A machine-learned model estimated all of the following values to approximate the stated functional; they are not calculations or measurements. Some random noise has been added.

Within ML-HSE06, the pair binding energy (neutral defects, positive means attraction) for the (Hfᵢ–Hf_Zn) defect complex in B4 ZnO comes to -0.7 eV.
Property: relaxed separation work; system: baddeleyite-type HfO<sub>2</sub> (111) covered first with 6.2 atoms/nm² of F and then with Ag (111) (remark: this method failed a lab check: a work of adhesion's change between two substrates); ML-r2SCAN+rVV10 value: about 2.1 J m-2.
Density functional theory with ML-HSE06 puts the E_b for neutral pair from neutral constituents (energy cost of separating the pair) for a pair made of a F substitutional on Si and a Co interstitial (F_Si–Co_i) in zinc-blende Si0.5Ge0.5 (an ordered alloy) at 2.3 eV.
In this work, the best-site segregation energy (interface minus semiconductor interior) for one Ru atom in an interstitial position at an interface site in the Er<sub>5</sub>Si<sub>3</sub>/Si (001) stack (remark: an idealized interface) at the ML-r²SCAN level is about -2.32 eV.
The interstitial binding energy (relative to the existing neutral cluster and a distant neutral interstitial, positive if bound) that ML-HSE06 assigns to the defect in diamond cubic Si (Fd-3m) made by adding the Al interstitial to the vacancy-dopant cluster Be3V is 3.5 eV.
The ML-HSE06 binding energy for neutral pair from neutral constituents (positive means attraction) for a complex of Mg replacing Ti and vanadium replacing Ti in anatase (titanium(IV) oxide) is 3.7 eV.
This section concerns an Y–F defect pair (Y_Ge–F_i) in diamond-cubic Ge, whose binding energy Eb (neutral defects, energy cost of separating the pair) in ML-HSE06 is 1.8 eV.
Applied to the Ga–O complex (Ga_Si–O_Si) in zincblende SiGe (modeled as an ordered alloy), ML-HSE06 gives the binding energy of the complex (energy released on pairing) for neutral defects as 1.6 eV.
